A fitted model's guesses for materials that may not exist (not first-principles results)

Within ML-r²SCAN, CaCu$_{2}$As$_{2}$ (space group #129) is found to have a formation energy from the elements of -0.55 eV atom⁻¹.
Within ML-r2SCAN+rVV10 with HSE06 band edges, a monoclinic Nb$_{2}$O$_{5}$ (111)/cubic BaO (100) heterostructure is found to have a valence-band offset (Nb$_{2}$O$_{5}$ minus BaO) of -2.22 eV.
Within ML-HSE06+SOC, GaAs0.9375P0.0625/GaAs on GaAs(110) (remark: this method failed a lab check) is found to have a conduction-band offset (GaAs minus GaAs$_{0.9375}$P$_{0.0625}$) of -0.01 eV.
Sr$_{2}$TeBr$_{2}$ (space group #164) was studied in ML-r2SCAN+rVV10 and HSE06, where its high-frequency dielectric constant ε$_{∞}$ equals 3.78.
ordered TlPbZrTa$_{0.5}$Nb$_{0.5}$O$_{6}$ (space group #6) was studied in ML-r²SCAN, where its formation energy from the elements equals -2.55 eV atom⁻¹.
Within ML-r²SCAN, Mg2FePd (space group Fm-3m) is found to have a predicted energy gap of 0.00 eV.
Within ML-r²SCAN, Ta2Se on SiGe(110) is found to have an interface energy of 0.49 J/m^2.
Within ML-r2SCAN+rVV10, the Ce (001)/FeSi-type CoSi (001) interface (remark: this method failed a lab check) is found to have a work of separation of 3.39 J/m^2.
Fe$_{2}$VTe$_{4}$ (space group #12) was studied in ML-PBEsol, where its room-temperature resistivity equals 129 micro-ohm cm.
Within an ML model of a dielectric-dependent hybrid+SOC, a BaSnO$_{3}$/SrHf$_{0.25}$Zr$_{0.75}$O$_{3}$ heterostructure grown on AgNbO$_{3}$(001) (remark: this method failed a lab check) is found to have a conduction-band offset (SrZr$_{0.75}$Hf$_{0.25}$O$_{3}$ minus BaSnO$_{3}$) of 2.58 eV.
Within ML-HSE06, the (10$\bar{1}$0) surface plane of 3c-Fe$_{7}$Se$_{8}$ (from the bulk band edges) is found to have an IP of 5.76 eV.
Zr$_{3}$FeC (space group #63) was studied in ML-r²SCAN, where its bulk modulus equals 126 GPa.